Estimates, from a fitted model

# ML-estimated band gap E_g [electron-volts]; ML-estimated thermal conductivity [W/(m K)]
Rb₀.₈K₀.₂F is 9.94 1.5
Sr₀.₂₅Cr₀.₇₅P₂ is 0.20 4.6
HfLu₄O₁₇Ru₄Zn is 0.73 2.1
Ga₀.₉Gd₀.₁BiTeO₆ is 3.56 3.4
Nd₀.₇₅Sm₀.₂₅ClO is 4.51 2.0
Bi0.45Sb1.55Se2.73S0.27 is 0.99 0.60
Ce₀.₈₆Sm₀.₁₄O₁.₉ is 3.17 6.9
Cs2Sn0.9In0.1I5.93 is 1.21 0.39
BiSbSe₅Sr₂ (P2₁) is 1.01 0.50
BiNaS₄Sn is 1.56 0.76
FeGe₃Nb₂O₉ is 1.38 2.0
KSrSb (P4/nmm) is 1.22 1.5
LaCu₀.₂Rb₀.₈S₂ is 2.72 1.0
K3Dy2Cl9 (R-3c) is 6.07 1.0
KRbTe is 2.73 1.4
CaH₅Lu is 2.71 4.0
Lu0.51Tm0.49VO4 is 3.64 6.4
Na0.7Tl0.3In5O8 is 3.46 4.2
Cu₂Sn₀.₈₃Si₀.₁₇S₃ is 1.25 1.9
MgNi3As6O19 is 3.70 6.2
ZnAlP₀.₈₅Nb₀.₁₅Se is 1.83 3.8
KBiTeO is 0.99 0.9
Cu₂ZnSn₀.₁Si₀.₉S₄ is 2.70 2.2
Ag₃Br₂Se₂Ta is 2.21 0.41